Compound; Case; Theory; Heat of solution with respect to the pure elemental solute [eV]
alpha-tantalum metal; dilute Sc solute; ML-DFT-r2SCAN; 0.85